Surrogate-model predictions

ML-HSE06 gives a nearest-neighbor pair of a F atom occupying a P site and B in place of one In atom in zinc-blende InP a binding energy of the complex formed via B_In(0) + F_P(+2) → B_In–F_P(+2) of 0.69 eV.
ML-estimated HSE06 predicts that the 1NN complex of one Co atom in an interstitial position with an extra Ni atom between lattice sites in sinoite (Si2N2O) has a binding energy of the pair in charge state +1 of 0.44 eV.
surrogate HSE06 gives the Cu_i defect paired with N at a site normally held by O at nearest-neighbour distance in alpha-quartz SiO2 in P3221 a binding energy with pair and constituents neutral of 4.74 eV.
estimated HSE06 predicts that a N_O substitution beside Ca replacing a Zn atom in wurtzite ZnO has a E_B (neutral) of 0.08 eV.
ML-HSE06 gives C on the O site next to a Ta_Zr substitution in Hf0.5Zr0.5O2 in hafnia's polar orthorhombic form, with Hf and Zr in alternate (001) planes a pair binding energy for a Fermi level at the host's own trapped hole's level of -0.55 eV.
estimated HSE06 gives Sc on Ge's site next to Si on O's site in α-quartz GeO2 in P3121 a binding energy at E_F = the host's own trapped hole's level of 3.46 eV.
ML-HSE06 gives the Ge vacancy paired with Y substituting for Si at nearest-neighbour distance in zinc-blende SiGe (an ordered alloy) a binding energy (positive if they attract) (Y_Si(0) + v_Ge(0) → Y_Si–v_Ge(0)) of 2.3 eV.
estimated HSE06 gives the nearest-neighbour configuration of Re on the Ga sublattice and a single Y atom replacing Ga in alpha-GaN a binding energy of the complex formed via Re_Ga(+2) + Y_Ga(0) → Re_Ga–Y_Ga(+2) of 0.2 eV.